{"formula": "single-layer ZrNCl supported on TaSe2", "xc": "ML-r²SCAN+rVV10", "work of separation without relaxation [J/m2]": 0.23}
{"formula": "Ni7PbSi8", "sg": "P6_3/mmc", "xc": "ML-PBEsol", "K0 [GPa]": 158}
{"formula": "Mg2PuSb2", "sg": "P-3m1", "xc": "ML-r²SCAN+rVV10", "shear modulus G [GPa]": 29.2}
{"formula": "CaSn2Sr2Tc2Y", "sg": "P4/nmm", "xc": "ML-r2SCAN", "shear modulus G [GPa]": 27.1}
{"formula": "Ga4Pd6Sr", "sg": "P-6m2", "xc": "ML-r2SCAN", "K0 [GPa]": 130}
{"formula": "Ca-doped Ni at 500 K", "xc": "ML-r2SCAN", "GB segregation free energy [eV]": -1.63}
{"formula": "In2O6W", "sg": "C2/m", "xc": "ML-r²SCAN+U, with HSE06's ε∞", "low-frequency dielectric constant": 28.5}
{"formula": "ordered Ba0.25Ca0.75O2", "sg": "P2/c", "xc": "ML-r2SCAN", "direction-averaged coefficient of linear thermal expansion (CLTE) at 300 K [×10⁻⁶ K⁻¹]": 16.0}
{"formula": "CdS2", "sg": "Pa-3", "case": "F(S), defect formation energy minimized over growth conditions", "xc": "ML-r²SCAN with HSE06 band edges", "remark": "further charges may be stable", "defect formation energy at mid-gap [eV]": 0.42}
{"formula": "P-6m2 InSe(0001) on P42/mnm GeO2(100)", "xc": "ML-r²SCAN+rVV10 with HSE06 band edges", "valence-band edge of InSe above that of GeO2 [eV]": 3.64}
{"formula": "largely disordered LaSr/amorphous HfO2 interface, interfacial oxygen 7 nm⁻²", "xc": "ML-r2SCAN", "remark": "a learned potential made the glass; this method failed a lab check", "eWF [eV]": 3.28}
{"formula": "crystalline Ag3WC4/amorphous HfO2 interface", "xc": "ML-r2SCAN", "remark": "a learned potential made the glass; this method failed a lab check", "eWF [eV]": 4.20}